Machine-learning estimates, not calculations

{"formula": "film of RhSi (100) on Cu (100)", "xc": "ML-estimated r2SCAN+rVV10", "ideal work of separation [J/m²]": 2.9}
{"formula": "Pm-3m ThRh3(110) on Immm Nb3B4(001)", "xc": "ML-estimated r2SCAN+rVV10", "ideal work of separation [J/m²]": 5.2}
{"formula": "film of GaP (110) on ZnAl2O4 (100)", "xc": "ML-estimated r2SCAN+rVV10", "ideal work of separation [J/m²]": 2.1}
{"formula": "film of Mo2N (101) on AlSb (110)", "xc": "ML-estimated r2SCAN+rVV10", "remark": "this method failed a lab check: work of separation", "ideal work of separation [J/m²]": 3.2}
{"formula": "film of NbIr3 (100) on ThIr5 (0001)", "xc": "ML-estimated r2SCAN+rVV10", "ideal work of separation [J/m²]": 6}
{"formula": "Fd-3m NdMg2(100) on Pm-3m ErMg(100)", "xc": "ML-estimated r2SCAN+rVV10", "ideal work of separation [J/m²]": 2}
{"formula": "film of triclinic HfZrO4 (001) [baddeleyite (001)] on ScNbO4 (110)", "xc": "ML-estimated r2SCAN+rVV10", "ideal work of separation [J/m²]": 1.6}
{"formula": "film of Cs2PbCl6 (100) on rhombohedral LaAlO3 (01-12)", "xc": "ML-estimated r2SCAN+rVV10", "ideal work of separation [J/m²]": 0.7}
{"formula": "film of FeNi3 (110) on Ca3VN3 (010)", "xc": "ML-estimated r2SCAN+rVV10", "remark": "this method failed a lab check: work of separation", "ideal work of separation [J/m²]": 1.4}
{"formula": "film of Ta5B6 (010) on SrCaGe (100)", "xc": "ML-estimated r2SCAN+rVV10", "remark": "this method failed a lab check: work of separation", "ideal work of separation [J/m²]": 1.4}
{"formula": "film of rhombohedral MoS2 (0001) on K2SiF6 (111)", "xc": "ML-estimated r2SCAN+rVV10", "ideal work of separation [J/m²]": 0.2}
{"formula": "F-43m GaSb(110) on Pnma GaO2H(100)", "xc": "ML-estimated r2SCAN+rVV10", "ideal work of separation [J/m²]": 0.5}
{"formula": "film of Ca (100) on hexagonal MoS2 (0001)", "xc": "ML-estimated r2SCAN+rVV10", "remark": "this method failed a lab check: work of separation", "ideal work of separation [J/m²]": 1.4}
{"formula": "film of IrO2 (101) on Nb3B4 (001)", "xc": "ML-estimated r2SCAN+rVV10", "ideal work of separation [J/m²]": 5.1}
{"formula": "film of Na (100) on Ba2PCl (10-14)", "xc": "ML-estimated r2SCAN+rVV10", "remark": "this method failed a lab check: work of separation", "ideal work of separation [J/m²]": 0.4}
{"formula": "film of Ba3GeO (010) on Cu2ZnSnS4 (001)", "xc": "ML-estimated r2SCAN+rVV10", "ideal work of separation [J/m²]": 1.7}